Estimates, from a fitted model

For each compound: ML-estimated room-temperature thermal conductivity [W/m·K]; ML-estimated melting temperature T_m [K]; ML-estimated shear modulus μ [GPa]; ML-estimated Debye temperature [kelvin]; ML-estimated volume per atom [Å³]
BaSe2.88Te0.12 0.69, 1117, 19.3, 198, 29
La$_3$Lu$_9$MgS$_{19}$ 1.28, 1847, 35.0, 274, 23
Mg$_2$Mn$_3$O$_{7.9}$S$_{0.1}$ 5.2, 1767, 74, 599, 10.4
LiH$_2$BrO$_3$ 1.00, 480, 12.2, 279, 11.9
Ca$_2$O$_4$Ti 3.25, 2140, 81, 612, 12.3
Si3P4 12.0, 1386, 44.2, 494, 19.0
Al$_{0.26}$In$_{0.74}$N 23.0, 1838, 72, 463, 13.9
RbEuTi$_2$O$_6$ 2.71, 1789, 81, 469, 12.5